Task: estimate the ML-r2SCAN with HSE06 band edges result for substitutional magnesium on the lanthanum site in Cu1 La1 O1 S1 (space group #129) (remark: further charges may be stable).
Answer: (-/0) thermodynamic transition level above the valence band edge 0.04 eV

Q: What does ML-hybrid DFT (HSE06) give for the (112) surface plane of Mg3 Mo1 O12 S2 (space group #62) (from the bulk band edges)?
A: The ionization potential is 9.28 eV.

Task: estimate the ML-DFT (r2SCAN) result for the (110) surface plane of B5 Mg1 O4 (space group #31).
Answer: surface energy σ 1.52 J/m^2

Task: estimate the ML-hybrid DFT (HSE06) result for a neutral oxygen vacancy defect in La2 O1 Te2 (space group #72) (O-rich).
Answer: formation energy E_f 6.09 eV

Task: estimate the ML-r2SCAN+rVV10 result for Hg1 In8 Pb1 Se20 Zn5 (space group #7) (temperature: 300).
Answer: r2SCAN-BTE orientationally averaged lattice thermal conductivity at 300 K in the isotopically pure limit 1.20 W/m-K

Q: What does ML-r2SCAN+rVV10 give for amorphous In78Ga12Ge10 oxide (remark: a learned potential made the glass)?
A: The Young modulus is 106 GPa.

Q: What does ML-r2SCAN with HSE06 band edges give for a ScAs/O-terminated diamond(001) Schottky junction (remark: this method failed a lab check)?
A: The n-type barrier height is 3.50 eV.

Task: estimate the ML-hybrid DFT (HSE06) result for glassy Sc-Si-O-N (cation ratio Sc:Si = 60:40, N/(N+O) = 0.12) (remark: a learned potential made the glass).
Answer: estimated Eg (with band tails) 4.60 eV

Q: What does an ML model of a dielectric-dependent hybrid with spin–orbit coupling give for LaGa0.25Sc0.75O3/NaTaO3 on Sr0.5Pb0.5SnO3(001) (remark: this method failed a lab check)?
A: The Ev(first layer) - Ev(second layer) is -0.06 eV.

Task: estimate the ML-DFT (r2SCAN) result for the (10-1) surface plane of Mn6 S9 Se4 Te3 Zn10 (space group #5).
Answer: surface energy σ 0.48 J/m^2

Q: What does ML-DFT (r2SCAN) give for a dilute La impurity in fcc Cu?
A: The E_sol relative to the pure solute element is 2.32 eV.

Task: estimate the ML-r2SCAN+U result for F7 I1 V3 (space group #131).
Answer: rigidity modulus 24.8 GPa

Task: estimate the ML-r2SCAN+rVV10 result for La5PdTe4 (space group I4/mmm).
Answer: bare plasma frequency ωpl 2.78 eV

Q: What does ML-DFT (r2SCAN) give for W on InGaAs2(001)?
A: The interfacial energy per unit area (γ_int) is 1.85 J/m^2.

Task: estimate the ML-DFT (r2SCAN) result for Ga2 In1 Sn3 (space group #99).
Answer: rigidity modulus 12.2 GPa

Task: estimate the ML-DFT (r2SCAN) result for the (20-21) surface plane of B1 La2 Pd6 (space group #194).
Answer: r²SCAN adsorption energy of C 2.85 eV